compound  symmetry  method  remark  predicted gap slope with log volume [eV]
WTa3Sn2MgLiO16  P-42_1m  ML-r²SCAN+U  -  -2.8
GeSeS  P21/c  ML-r2SCAN meta-GGA  -  2.7
Ca8H11N4KO8  P-1  ML-r²SCAN+rVV10  -  -3.8
GaIn2Sr6Sb11  P1  ML-r²SCAN+rVV10  -  0.4
Sr2Ga2Se2S3  P-3m1  ML-r²SCAN+rVV10  -  -2.0
AuCdS2  P-1  ML-r2SCAN meta-GGA  -  2.3
CdTm2S4  Pnma  ML-r2SCAN meta-GGA  4f levels left out  2.0
C28H24N2Ga2  P-1  ML-r²SCAN+rVV10  -  1.4
C6H6CaAu2N2O  Pc  ML-r²SCAN+rVV10  -  5.1
C14H13AgF6Gd5As  P-1  ML-r²SCAN+rVV10  -  0.5
MoLaO4  I4_1/a  ML-r²SCAN+U  -  0.9
Sn4O7  P-1  ML-r²SCAN+U  -  -1.8
Bi2EuO4I  P4/mmm  ML-r2SCAN meta-GGA  -  -3.8
SnBaTe3  C2/m  ML-r²SCAN+rVV10  -  2.6
Na5Sb2Te4Ru2Au  Pna2_1  ML-r²SCAN+rVV10  -  0.6
Cd2CsCl5  P2_1/m  ML-r²SCAN+rVV10  -  -0.6
AlNdH6  R-3m  ML-r2SCAN meta-GGA  4f levels left out  -0.7
SnLiLa3Se7  P6_3  ML-r²SCAN+rVV10  -  1.1
C10H12O3N2  P1  ML-r²SCAN+rVV10  -  1.2
Ba4N2Se  Cmcm  ML-r2SCAN meta-GGA  -  1.2
HfNaKF6  P-3  ML-r2SCAN meta-GGA  -  -3.0
Ag2K2P3NO8  P2_1/c  ML-r2SCAN meta-GGA  -  -0.9
PbCr2V9Sr12O36  Imm2  ML-r²SCAN+U  -  2.0
NiCa5O6  C2/m  ML-r2SCAN meta-GGA  -  -0.7